{"compound": "Pr2TiO5(101)", "space_group": "Pnma, No. 62", "system": "from the bulk band edges", "method": "ML-r2SCAN", "remark": "4f levels left out", "IP [eV]": 5.88}
{"compound": "Pr2Pt5Rh5", "space_group": "Pmmm, No. 47", "method": "ML-r2SCAN", "formation energy [eV atom⁻¹]": -0.64}
{"compound": "a-HfO2–LuSi interface", "method": "ML-r2SCAN", "remark": "a learned potential made the glass", "rigid work of separation [J m-2]": 3.00}
{"compound": "In0.6875Al0.1875Ga0.125P/In0.625Ga0.375As on GaAs(001)", "method": "ML-HSE06 + spin-orbit coupling", "remark": "this method failed a lab check", "valence band discontinuity ΔEv (positive if higher in In0.6875Al0.1875Ga0.125P) [eV]": -0.72}